Surrogate-model predictions

When the Ta–Ni complex (Ta$_\text{Al}$–Ni$_\text{i}$) in θ-aluminium oxide is calculated with ML-predicted HSE06 hybrid DFT, the complex binding energy (positive = bound) for (Ta$_\text{Al}$-Ni$_\text{i}$)$^{••}$ formed from Ta$_\text{Al}^{••}$ + Ni$_\text{i}^{×}$ is 0.5 eV.

We ran surrogate HSE06 hybrid DFT on Ga on P's site next to Si on In's site in zinc-blende InP in F-43m and found that its complex binding energy (positive = bound) for (Ga$_\text{P}$-Si$_\text{In}$)$^{••}$ formed from Ga$_\text{P}^{•}$ + Si$_\text{In}^{•}$ is 0.2 eV.

When the As–Ni complex (As$_\text{N}$–Ni$_\text{i}$) in gallium mononitride (GaN) is calculated with estimated HSE06 hybrid DFT, the complex binding energy (positive = bound) for (As$_\text{N}$-Ni$_\text{i}$)$^{×}$ formed from As$_\text{N}^{×}$ + Ni$_\text{i}^{×}$ is 0.29 eV.

We ran surrogate HSE06 hybrid DFT on W migration by the vacancy mechanism in ZnTe in F-43m (zinc-blende, on Zn's site, paired with a vacancy of Zn, charge -2) and found that its migration barrier is 1.72 eV.